ML-r2SCAN+rVV10 gives AuNpCl₆ (P1̄) a shear elastic modulus of 7.0 GPa. ML-r²SCAN predicts that Sr₃AlO (Pm) has a shear elastic modulus of 18.8 GPa. ML-r²SCAN gives Ba₂LaPt₉ (R3̄m) a shear elastic modulus of 50 GPa. ML-r2SCAN+rVV10 predicts that HgZn₃TeSe₃ (R3m) has a shear elastic modulus of 22.9 GPa. ML-r²SCAN gives Y3Ni2Al7 (P4332) a shear elastic modulus of 72 GPa. ML-r2SCAN+rVV10 predicts that NbNi₂TeSe₂ (P2₁/m) has a shear elastic modulus of 20.9 GPa. ML-r²SCAN predicts that Ni₇AgW₂ (P4/m) has a shear elastic modulus of 95 GPa. ML-GGA-PBEsol predicts that Ta₂PBi₂ (R3̄m) has a shear elastic modulus of 24.8 GPa.